Rough figures, taken from calculations and perturbed at random

approximate HSE gives interstitial hydrogen diffusion in SZn (No. 216) (zinc-blende, charge state -1) a migration barrier (in all three dimensions) of 1.19 eV.
approximate r²SCAN gives Zr migration by the interstitial mechanism in In2O3 (Ia-3) (bixbyite, charge +4) (remark: In r2SCAN a form with the displaced host atom further from the guest, or the host further rearranged, lies up to 0.8 eV below the lowest compact form; The lowest form's or the saddle's largest moves, in the smaller cell and then in HSE06, add up to over 0.8 Å, so HSE06's value is less sure) a migration barrier (in all three dimensions) of 1.21 eV.